Machine-learning estimates, not calculations

ML-r2SCAN+rVV10 gives a TmTl(110)/YRh$_{2}$(111) junction a work of separation (WoS) of 2.77 J m⁻².